Machine-learning estimates for known or invented materials (not first-principles results).

ML-r²SCAN gives KZn7Pd7NbF48 (P1) a G of 20 GPa. ML-HSE06 + SOC predicts that the GaSb/In0.9375Al0.0625As0.4375P0.5625 interface on a (001) InP substrate (remark: this method failed a lab check) has a conduction-band edge of In0.9375Al0.0625As0.4375P0.5625 above that of GaSb of -0.7 eV. ML-r2SCAN+U predicts that Ni6FeO7 (C2/c) (remark: without LO-TO splitting) has a highest optical phonon frequency at Γ of 533 cm^-1. ML-RPBE gives a (11-1)-oriented surface of Y4FeIn (C2/c) a RPBE adsorption energy of OH of -2.3 eV. ML-r2SCAN with HSE06 band edges gives a Ba dopant on a F site in zinc fluoride (P42/mnm) (remark: further charges may be stable) a transition level ε(+1/0) measured from the VBM of 5.0 eV. ML-r2SCAN+U and HSE06 predicts that Ga2V4O9 (C2/c) has a static dielectric constant ε_0 of 16. ML-r²SCAN predicts that SrScF5 (Cmm2) has an effective mass of electrons of 11 m_e. ML-r²SCAN gives Nb4CuPd3 (Im-3m) a K_0 of 195 GPa. ML-HSE predicts that RbCaRhF6 (Imma) has an estimated E_gap of 3.4 eV. ML-r2SCAN+rVV10 with HSE06 band edges gives Li(110) on Ca-terminated CaZrO3(010) a Φ_Bn of 1.0 eV. ML-r²SCAN gives Sr2Ti6O11N2 (P21/c) a m_h of 9 m_e. ML-r2SCAN with HSE06 band edges gives the GaAs(100)/LaIr2 interface (remark: this method failed a lab check) a Φ_Bn of 0.4 eV. ML-r²SCAN gives the (001) surface of Ca2SnP2 (P42/mbc) an E_vac − E_F of 3.9 eV. ML-r²SCAN gives a (110)-oriented surface of BaSrBiInO6 (F-43m) a specific surface energy of 1.2 J m⁻². ML-HSE gives CaTm6Cd3S13 (P-1) (remark: 4f levels left out) an estimated E_gap of 3.0 eV. ML-r2SCAN+rVV10 gives TiN(100) [Fm-3m] on an AcOBr(001) [P4/nmm] substrate (remark: this method failed a lab check) a work of separation of 0.4 J m⁻².